# A fitted model's guesses for materials that may not exist (not calculations)

Crystal	Space group	Method	ρ(300 K) [micro-ohm cm]
ZnSn	Pnma	ML-PBEsol + spin-orbit coupling	14.5
triclinic Hf3Sc6P4N5	P-1	ML-PBEsol + spin-orbit coupling	24.5
CaMnTiN3	Cm	ML-DFT (r2SCAN)	92
orthorhombic TaSi2AsP3	Pnma	ML-DFT (r2SCAN)	57
cubic Th3Ni2B2N3	Im-3m	ML-DFT (r2SCAN)	31.4
tetragonal Ba2Co5Si5B2	I4/mcm	ML-DFT-PBEsol	37.0
tetragonal Ag6STe	I-42m	ML-DFT (r2SCAN)	49
monoclinic Ba3Ag2N	C2/c	ML-DFT (r2SCAN)	121
Pt2PdAs2	P63/mmc	ML-DFT (r2SCAN)	25.7
tetragonal Hf4Mg2In5Pt2Au	P4/mmm	ML-DFT (r2SCAN)	26.0
cubic Zr2RhHf	Fm-3m	ML-DFT (r2SCAN)	54
rhombohedral YHf2Mn2Au	R3m	ML-DFT (r2SCAN)	70
orthorhombic CuV	Cmmm	ML-DFT (r2SCAN)	19.2
tetragonal HfMg2ZrN5	P4mm	ML-DFT (r2SCAN)	37.4
K2NbSe2	R3m	ML-PBEsol + spin-orbit coupling	69
orthorhombic MnCoPt2	Imma	ML-DFT (r2SCAN)	10.9
V3Cr5GaNiIr6	Immm	ML-DFT (r2SCAN)	43.2
orthorhombic ScCoAl4	Cmcm	ML-PBEsol + spin-orbit coupling	23.7
tetragonal YTmMg2Si4	P-4	ML-DFT (r2SCAN)	39.9
Mo3B2	P4/mbm	ML-PBEsol + spin-orbit coupling	20.0
Hf4P3	I-43d	ML-DFT (r2SCAN)	85
WMo6Re2C9	P-62m	ML-DFT (r2SCAN)	13.8
hexagonal LaAl10Fe9Pt7	P-62m	ML-DFT-PBEsol	59
orthorhombic La2CoSi3	Fmmm	ML-DFT (r2SCAN)	90